Every entry in this file is a machine-learned estimate of what the listed functional would return, not a calculated or measured result. Some random noise has been added.

System: Ga substituting for Ge at the junction of Ag and Ge(110) (remark: an idealized interface); functional: surrogate r2SCAN; dopant segregation energy: -0.1 eV.
System: interstitial Mn at an interface site in the Au (fcc)/Si(111) stack (remark: an idealized interface); functional: surrogate r2SCAN; dopant segregation energy (best interface site relative to the semiconductor interior, negative if the interface is preferred): -1.43 eV.
The predicted pair binding energy (neutral charge states, negative if unbound) for an extra Cl atom between lattice sites immediately neighbouring Au on the Si sublattice in Si (Fd-3m), using surrogate HSE06, is 1.1 eV.
[surrogate r2SCAN] The segregation energy (final minus initial energy as the dopant leaves the semiconductor interior for the best interface site) for Al on a host lattice site at the interface between Sc5Si3 and Ge(001) (remark: an idealized interface) is -0.4 eV.
[surrogate r2SCAN] The segregation energy per dopant atom for one Li atom in an interstitial position at the boundary between Si(001) and a film of Cu2As (remark: an idealized interface) is -0.4 eV.
The surrogate HSE06 data give the pair dissociation energy (energy needed to split the neutral pair into isolated neutral defects) for bixbyite Sc2O3 with an interstitial Mo atom sitting right next to substitutional Br on the O site as -0.69 eV.
Estimated binding energy (energy released when two neutral defects form a neutral pair) for a single Al interstitial and Bi on a host lattice site side by side in germanium (surrogate HSE06): about 0.3 eV.
For the interstitial binding energy (relative to the existing neutral cluster and a distant neutral interstitial, positive if bound) of the complex formed when an interstitial Cu atom joins the Te3V cluster in silicon, surrogate HSE06 yields about 2.05 eV.
Estimated pair stabilization energy (energy saved by combining two neutral defects into a neutral complex) for the nearest-neighbour configuration of vanadium occupying one Si site and Ru at an interstitial site in silicon (surrogate HSE06): 1.9 eV.
For the segregation energy (final minus initial energy as the dopant leaves the semiconductor interior for the best interface site) of a single Nb interstitial at the boundary between Si(110) and a film of Al (remark: an idealized interface), surrogate r2SCAN yields -2.93 eV.
